tetragonal zirconium nickel phosphide ZrNi₂P [I4₁/amd], Ni–Zr exchange defect, charge: 0; ML-r2SCAN; site-exchange energy for two neighboring atoms: 3.79 eV
trigonal CSb₃ [P321], C–Sb exchange defect, charge: 0; ML-r2SCAN; site-exchange energy for two neighboring atoms: 3.71 eV
DyBi3Sb2As3 [Cmce], Dy and Sb on each other's sites, charge: 0; ML-r2SCAN+rVV10; site-exchange energy for two neighboring atoms: 1.40 eV
tetragonal YMgAsO [P4/nmm], Y–Mg exchange defect, charge: 0; ML-r2SCAN; site-exchange energy for two neighboring atoms: 3.34 eV
orthorhombic ordered MgSe₀.₈Te₀.₂ [Immm], Te–Se exchange defect, charge: 0; ML-r2SCAN; site-exchange energy for two neighboring atoms: -0.09 eV
YRe2Si2 [I4/mmm], Re and Si on each other's sites, charge: 0; ML-r2SCAN; site-exchange energy for two neighboring atoms: 2.96 eV
orthorhombic barium aluminate [Pnma], Ba–Al exchange defect, charge: 0; ML-r2SCAN; site-exchange energy for two neighboring atoms: 5.83 eV
triclinic rubidium lanthanum titanium nitride Rb₂LaTiN₅ [P1], La–Ti exchange defect, charge: 0; ML-r2SCAN; site-exchange energy for two neighboring atoms: 2.38 eV
tetragonal ReGa₃ intermetallic [P4₂/mnm], Re–Ga exchange defect, charge: 0; ML-r2SCAN; site-exchange energy for two neighboring atoms: 3.14 eV
cubic ordered AlAs₀.₂₅Sb₀.₇₅ [P-43m], As–Al exchange defect, charge: 0; ML-r2SCAN; site-exchange energy for two neighboring atoms: 3.25 eV
orthorhombic scandium molybdate [Pba2], Sc–Mo exchange defect, charge: 0; ML-r2SCAN; site-exchange energy for two neighboring atoms: 4.57 eV
hexagonal Ti₂VGa intermetallic [P-6m2], Ga–Ti exchange defect, charge: 0; ML-r2SCAN; site-exchange energy for two neighboring atoms: 0.89 eV